Estimates, from a fitted model

Columns: ML-estimated band-gap energy [eV]; ML-estimated highest zone-centre phonon frequency [cm-1]; ML-estimated modulus of elasticity [GPa]
KCe₅F₂I₁₀ is 2.00 232 24.4
Co₀.₉₂Fe₀.₀₈O is 2.81 481 170
Na₁₁KV₄O₁₆ is 3.65 880 57
MgTe3Be2 is 3.08 465 65
Sr₂MnTe₆Ge₂O is 1.12 461 37.7
Ba₀.₄SrZn₀.₆O₂ is 4.05 596 122
Rb₂TeCl₄.₈O₁.₂ is 2.59 624 16.3
Sr₃As₂Se₈ is 1.54 290 42.7
Hg₁.₄Ba₀.₆As₂S₅ is 2.21 399 34.8
CH₅N₂SnCl₃ (Pm3̄m, No. 221) is 3.43 3068 15.4
Ba6RuO8 is 1.28 510 97
Na₂In₂SnSe₆ (Cc, No. 9) is 2.20 266 24.5
Zn₆Se₅S is 2.71 299 78
Ag₃WIO₄ is 2.56 795 30.6
Rb₃Fe₄SnH₆O₁₂ is 2.31 2077 58
BaMg₅Te₆ is 2.88 275 38.4
RbB2Ag3S5 is 2.76 940 27.2
Li2AgBi0.48Sb0.52Br6 is 2.28 258 21.0
CaZrBe₃Sb₆N₁₄ is 2.24 1008 134
CuNb0.95Sb0.05N2 (R-3m) is 1.42 782 175
CaCr₂S₄ is 1.38 382 97
BrHo₂₁O₃₄Rb₆ (C2/m, No. 12) is 5.30 659 135
AsO₂F is 4.76 1001 55
KSmSiO₄ is 6.41 942 113
Cu2NiI4 is 1.57 216 30.1
Nd3ErO6 is 4.74 585 149
CsPbI1.61Br1.39 (Pnma) is 2.09 135 17.9
Zn₀.₀₈Cu₁.₉₂O is 2.40 620 31.5
ZnCd2Hg2S5 is 1.65 338 53
Sr₂MnAg₁.₇₆₇Na₀.₀₉₃Se₂O₂ is 1.27 431 84
LiSrB₅S₉ is 3.19 951 39.6
BaPm₆ZnBi₂O₁₄ is 3.41 664 130